# Output of a DFT surrogate (not simulated directly)

We ran ML-r2SCAN+rVV10 on TlCdSbCl6 (space group P312) and found that its mean electron mass is 0.99 electron masses.
When glassy Al24.7Si9.9La3.4O62 is calculated with ML-r2SCAN (remark: a learned potential made the glass), the predicted gap with tail states is 4.25 eV.
When the SmTiO3I(010) surface (space group C2/m) (from the bulk band edges) is calculated with ML-r2SCAN (remark: 4f levels left out), the ionization potential is 6.20 eV.
We ran ML-r2SCAN+rVV10 with HSE06 band edges on the rhombohedral InSe(0001)/tetragonal CaO2(001) heterojunction and found that its valence offset (film less substrate) is 0.82 eV.